Estimated by a model fitted to DFT

- wurtzite GaN in P63mc, F_N substitutional defect and the K_i defect on neighbouring sites: estimated HSE06 Fermi-level-dependent binding energy at mid-gap -0.91 eV
- BeO, Se interstitial in charge state -2, wurtzite: ML-r2SCAN migration barrier 2.17 eV
- α-Al2O3, first-neighbour pair formed by the I_O substitutional defect and Cl on the O sublattice: estimated HSE06 complex binding energy for total charge -2 0.79 eV
- zinc-blende GaP, Sc in place of one Ga atom paired with a Sr_Ga substitution: ML-HSE06 binding energy of the pair in charge state 0 0.06 eV
- ZnTe in F-43m, complex of carbon replacing a tellurium atom and chlorine in place of one tellurium atom: surrogate HSE06 (remark: shallow levels aren't counted) ε(+1/-1) − E_V 0.11 eV
- silicon, substitutional O on the Si sublattice next to Te substituting for Si: surrogate HSE06 binding energy of the pair in charge state +2 1.99 eV
- wurtzite ZnO, Ta on Zn's site next to a vacancy of Zn: ML-predicted HSE06 (remark: shallow levels aren't counted) ε(+2/+1) − E_V 0.07 eV
- 2H-WSe2, missing W atom beside Zr in place of one W atom: estimated HSE06 (remark: shallow levels aren't counted) charge transition level (-1/-2) below the conduction band minimum 0.73 eV
- fcc Au, substitutional Nb on the Au sublattice diffusing with a Au vacancy: surrogate r2SCAN rate-limiting migration barrier 0.88 eV
- monoclinic HfO2, Y_Hf-Cr_i pair: ML-HSE06 energy gain upon Y_Hf(-1) + Cr_i(-2) → Y_Hf–Cr_i(-3) -0.2 eV
- β-Si3N4, As_N-Se_N pair: ML-estimated HSE06 (remark: shallow levels aren't counted) transition level above valence band (+2/+1) 0.78 eV
- Hf0.5Zr0.5O2 in hafnia's polar orthorhombic form, with Hf and Zr in alternate (001) planes, interstitial Cr atoms [+2]: ML-r2SCAN migration barrier 2.33 eV